Machine-learning estimates for real and hypothetical materials (not first-principles results):

[ML-r²SCAN+U] Gd2FeSbO7 (010) surface (Imma): ionization potential (IP) = 5.30 eV
[ML-r2SCAN meta-GGA] PrDyRh2O6 (10-14) surface (R32) (remark: 4f levels left out): ionization potential (IP) = 4.65 eV
[ML-r2SCAN meta-GGA] IrSF (Pnma), (100) surface: ionization potential (IP) = 5.85 eV
[ML-r²SCAN+rVV10] Na4Cu4As2S7 (110) surface (Pm): ionization potential (IP) = 4.31 eV